Values estimated by a neural network for known or invented materials (not simulated directly):

When trisodium niobate (P2$_1$/c) is calculated with ML-DFT-r2SCAN, the Poisson's coefficient ν is 0.25. When YMn2Co3 (P4/mmm, No. 123) is calculated with ML-DFT-r2SCAN, the Poisson's coefficient ν is 0.26. When dipotassium peroxide (Immm) is calculated with ML-DFT-r2SCAN, the Poisson's coefficient ν is 0.31. When Nb$_5$VMo$_6$ (Immm) is calculated with ML-DFT-r2SCAN, the Poisson's coefficient ν is 0.35.